Machine-learning estimates, not calculations

- Pd$_{2}$B(110) covered by ZrC(100): ML-estimated r2SCAN+rVV10 interface separation energy 2.1 J/m2
- KI(100) covered by FeAl$_{6}$(111): ML-estimated r2SCAN+rVV10 (remark: this method failed a lab check: work of separation) interface separation energy 0.3 J/m2
- Fd-3m Ca2Nb2O7(110) on Pm-3m BaZrO3(110): ML-estimated r2SCAN+rVV10 interface separation energy 1.2 J/m2
- P$_{2}$O$_{5}$(100) covered by Re(10-11): ML-estimated r2SCAN+rVV10 (remark: this method failed a lab check: work of separation) interface separation energy 0.5 J/m2
- SrTiN$_{2}$(001) covered by NdOBr(001): ML-estimated r2SCAN+rVV10 interface separation energy 0.4 J/m2
- Ce(111)/BiOCl(001) interface: ML-estimated r2SCAN+rVV10 (remark: this method failed a lab check: a work of adhesion's change between two substrates) work of interfacial separation per unit area 1 J/m2
- CaZn$_{2}$As$_{2}$(0001) covered by V(110): ML-estimated r2SCAN+rVV10 (remark: this method failed a lab check: work of separation) interface separation energy 2.5 J/m2
- P-4m2 AlGaAs2(100) [zincblende (110)] on P4mm PbTiO3(100): ML-estimated r2SCAN+rVV10 interface separation energy 1.1 J/m2
- CuInS$_{2}$(110) covered by CuAlSe$_{2}$(110): ML-estimated r2SCAN+rVV10 interface separation energy 1.3 J/m2
- Fm-3m TaN(100) on I4/mmm Ba3In2O6(001): ML-estimated r2SCAN+rVV10 (remark: this method failed a lab check: work of separation) interface separation energy 1.4 J/m2
- GaAs(110) covered by SrN$_{2}$O$_{6}$(110): ML-estimated r2SCAN+rVV10 interface separation energy 0.4 J/m2
- As$_{2}$Se$_{3}$(010) covered by Ir$_{3}$Ge$_{7}$(110): ML-estimated r2SCAN+rVV10 (remark: this method failed a lab check: work of separation) interface separation energy 1 J/m2
- R-3m Bi2Se3(0001) on Fm-3m BaTe(100): ML-estimated r2SCAN+rVV10 interface separation energy 0.3 J/m2
- YMg(110) covered by Nb$_{3}$Te(110): ML-estimated r2SCAN+rVV10 interface separation energy 2.9 J/m2
- KZnF$_{3}$(100) covered by SrSnO$_{3}$(010): ML-estimated r2SCAN+rVV10 interface separation energy 2.1 J/m2
- P63/mmc Ti2GaN(0001) on I-4 ZnGa2Se4(100): ML-estimated r2SCAN+rVV10 (remark: this method failed a lab check: work of separation) interface separation energy 2.3 J/m2
- LaOS(110) covered by Pd(111): ML-estimated r2SCAN+rVV10 (remark: this method failed a lab check: work of separation) interface separation energy 1.5 J/m2
- I41md NbAs(001) on Pca21 ZrO2(100): ML-estimated r2SCAN+rVV10 (remark: this method failed a lab check: work of separation) interface separation energy 2.3 J/m2
- tetragonal BaTiO$_{3}$(100) covered by SrBi$_{2}$Ta$_{2}$O$_{9}$(100): ML-estimated r2SCAN+rVV10 interface separation energy 1.7 J/m2
- PbBi$_{2}$S$_{4}$(001) covered by SrS(100): ML-estimated r2SCAN+rVV10 interface separation energy 0.4 J/m2
- SrTiO$_{3}$(110) covered by NbGa$_{3}$(001): ML-estimated r2SCAN+rVV10 (remark: this method failed a lab check: work of separation) interface separation energy 1.3 J/m2
- AlGaN$_{2}$(010) [wurtzite (10-10)] covered by CoGe(001): ML-estimated r2SCAN+rVV10 (remark: this method failed a lab check: work of separation) interface separation energy 2.2 J/m2
- Cr$_{3}$C$_{2}$(001) covered by CuSe$_{2}$(101): ML-estimated r2SCAN+rVV10 interface separation energy 3.2 J/m2
- Mo$_{2}$C(101) covered by NbSe$_{2}$(0001): ML-estimated r2SCAN+rVV10 interface separation energy 2.4 J/m2
- Nb$_{2}$B$_{3}$(010) covered by CoGa(111): ML-estimated r2SCAN+rVV10 interface separation energy 5.1 J/m2
- RbSmSe$_{2}$(10-14) covered by CrB(111): ML-estimated r2SCAN+rVV10 (remark: this method failed a lab check: work of separation) interface separation energy 1 J/m2
- TaS$_{2}$(0001) covered by Y$_{5}$Si$_{3}$(10-10): ML-estimated r2SCAN+rVV10 interface separation energy 2.7 J/m2
- Pm-3m TbHg(111) on 6H SiC(0001)A: ML-estimated r2SCAN+rVV10 (remark: this method failed a lab check: work of separation) interface separation energy 3.6 J/m2
- Imma Zn2SnO4(001) [spinel (100)] on F-43m ZnTe(100): ML-estimated r2SCAN+rVV10 interface separation energy 1.3 J/m2
- ZnAl$_{2}$Se$_{4}$(100) covered by Cr$_{3}$C$_{2}$(001): ML-estimated r2SCAN+rVV10 (remark: this method failed a lab check: work of separation) interface separation energy 1.6 J/m2
- I4/mmm NbGa3(101) on Fm-3m K2Pt(111): ML-estimated r2SCAN+rVV10 (remark: this method failed a lab check: work of separation) interface separation energy 1.5 J/m2
- TiRu(110) covered by ZrSi$_{2}$(001): ML-estimated r2SCAN+rVV10 interface separation energy 3.9 J/m2